# Machine-learning estimates for possibly hypothetical materials

We ran ML-r2SCAN on c-BN (001) contacted by La4Rh3 and found that its interfacial energy is 2.97 J m⁻².